Machine-learning estimates, not calculations

A nearest-neighbor pair of a Sc_Ge substitution and As replacing a Si atom in zinc-blende SiGe (an ordered alloy) was studied in ML-HSE06, where its neutral-state association energy equals 1.9 eV. Within estimated HSE06, the first-neighbour pair formed by substitutional Sn on the Mg site and the Cd-on-Mg substitution in rock-salt MgO is found to have a binding energy (positive if they attract) (Cd_Mg(0) + Sn_Mg(+2) → Cd_Mg–Sn_Mg(+2)) of 0.09 eV. Within estimated HSE06, one N atom in an interstitial position in the first coordination shell of an interstitial O atom in alpha-quartz SiO2 (P3221) is found to have a fixed-charge binding energy (q = 0) of 2.68 eV. Within ML-predicted HSE06, the 1NN complex of the Li-on-In substitution with the Cl_P substitutional defect in zinc-blende InP is found to have a binding energy associated with Cl_P(+2) + Li_In(-2) → Cl_P–Li_In(0) of 1.91 eV. The nearest-neighbour pair of the O_i defect and a single O atom replacing As in zinc-blende GaAs was studied in ML-HSE06, where its charge-conserving binding energy for O_As(-1) + O_i(0) → O_As–O_i(-1) equals 0.91 eV. Within ML-HSE06, Zn on Si's site next to Zr on Si's site in β-Si3N4 is found to have a complex binding energy, Zn_Si(0) + Zr_Si(0) → Zn_Si–Zr_Si(0) of 0.41 eV. Cd on Si's site next to K on Hf's site in HfSiO4 (I41/amd) was studied in ML-predicted HSE06, where its binding energy (positive if they attract) (Cd_Si(0) + K_Hf(-1) → Cd_Si–K_Hf(-1)) equals 1.23 eV. Within ML-predicted HSE06, a vacancy of Ge next to interstitial vanadium (V, which isn't a vacancy) in diamond-cubic Ge (Fd-3m) is found to have a pairing energy (energy released on pairing) for V(Ge)^1- + vanadium(i)^2+ -> (V(Ge)-vanadium(i))^1+ of 2.23 eV. Within surrogate HSE06, the Nb_Ge substitutional defect in the first coordination shell of substitutional Be on the Ge site in α-quartz GeO2 (P3121) is found to have a binding energy for E_F pinned at the host's own trapped hole's level of 0.16 eV. Within ML-estimated HSE06, P occupying one N site immediately neighbouring interstitial Co in wurtzite AlN (P63mc) is found to have a binding energy with the Fermi level at the valence band's top of -0.54 eV. Within surrogate HSE06, a H_i interstitial beside a Ca_Cu substitution in cuprite Cu2O is found to have a pair binding energy for a Fermi level at the valence band's top of -0.41 eV. Within ML-predicted HSE06, a single O vacancy as a nearest neighbour of one Ta atom in place of a host In atom in crystalline InGaZnO4, with Ga and Zn ordered in rows is found to have a binding energy of the neutral pair of -0.26 eV. Within ML-predicted HSE06, a single Co interstitial immediately neighbouring the V_O defect in bixbyite Y2O3 is found to have a binding energy for v_O(0) + Co_i(0) → v_O–Co_i(0) of 0.67 eV. Within ML-estimated HSE06, As at a site normally held by O next to Sn at a site normally held by La in rhombohedral LaAlO3 is found to have a binding energy associated with As_O(+7) + Sn_La(+1) → As_O–Sn_La(+8) of -0.16 eV. Ge on the C sublattice directly beside interstitial O in cubic diamond (C) was studied in ML-HSE06, where its binding energy (positive if they attract) (Ge_C(0) + O_i(-2) → Ge_C–O_i(-2)) equals 0.66 eV. Within ML-estimated HSE06, interstitial Cu in the first coordination shell of Pd occupying one Si site in diamond cubic Si (Fd-3m) is found to have a neutral-state association energy of 1.05 eV. A complex of Mg in place of one Si atom and Si at a C site in 4H-SiC was studied in ML-HSE06, where its binding energy when E_F lies at the conduction band's bottom equals -0.3 eV. Within ML-HSE06, the B_Hf-N_i pair in HfZrO4 (Pc) (an ordered alloy) is found to have a binding energy, neutral complex from neutral partners of 3.19 eV. Within surrogate HSE06, the nearest-neighbour configuration of Br substituting for O and the N_i defect in monoclinic HfO2 is found to have an energy lowering upon pairing, Br_O(+1) + N_i(-1) → Br_O–N_i(0) of 0.51 eV. Within ML-predicted DFT-HSE06, N on O's site next to interstitial vanadium (V, which isn't a vacancy) in beta-Ga2O3 (C2/m) is found to have an association energy for N_O• + vanadium_i••• ⇌ (N_O-vanadium_i)•••• (> 0 is attractive) of -0.41 eV. Tantalum replacing a tungsten atom beside indium substituting for tungsten in bulk 2H-WS2 was studied in ML-HSE06, where its energy released by the reaction In_W(-2) + Ta_W(-1) → In_W–Ta_W(-3) equals -1.05 eV. The nearest-neighbour configuration of one Al atom in place of a host In atom and Fe occupying one In site in bixbyite In2O3 (Ia-3) was studied in surrogate HSE06, where its binding energy (positive if they attract) (Al_In(0) + Fe_In(0) → Al_In–Fe_In(0)) equals -0.01 eV. Within ML-predicted HSE06, substitutional Te on the O site as a nearest neighbour of Be at a site normally held by Sn in rutile SnO2 is found to have a binding energy (positive if they attract) (Be_Sn(-2) + Te_O(0) → Be_Sn–Te_O(-2)) of 1.28 eV. Te on the O sublattice in the first coordination shell of the Cl_i defect in wurtzite ZnO was studied in ML-HSE06, where its binding energy with the Fermi level at the valence band's top equals -0.44 eV.